{"compound": "SnHfBa2N4", "space_group": "P2/m", "system": "at T = 300 K", "method": "ML-DFT (r2SCAN)", "median mean free path of heat carriers [nm]": 9.4}
{"compound": "TcCsHBr6", "space_group": "P-1", "system": "at T = 300 K", "method": "ML-r2SCAN+rVV10", "median mean free path of heat carriers [nm]": 7.5}
{"compound": "PuYbRa2O6", "space_group": "Fm-3m", "system": "at T = 300 K", "method": "ML-r2SCAN+U", "median mean free path of heat carriers [nm]": 16.3}
{"compound": "ordered La2S1.5Se1.5", "space_group": "R3m", "system": "at T = 300 K", "method": "ML-r2SCAN+rVV10", "median mean free path of heat carriers [nm]": 16.3}
{"compound": "Mn8GaSn2O18", "space_group": "P-6m2", "system": "at 300 K", "method": "ML-r2SCAN+U", "median mean free path of heat carriers [nm]": 45}
{"compound": "CaGeIrO6", "space_group": "P-31c", "system": "at T = 300 K", "method": "ML-DFT (r2SCAN)", "median mean free path of heat carriers [nm]": 39}
{"compound": "CdTiAsP", "space_group": "I41/a", "system": "at 300 K", "method": "ML-DFT (r2SCAN)", "median mean free path of heat carriers [nm]": 69}
{"compound": "GaCaH5", "space_group": "Pnma", "system": "at T = 300 K", "method": "ML-DFT (r2SCAN)", "median mean free path of heat carriers [nm]": 8.9}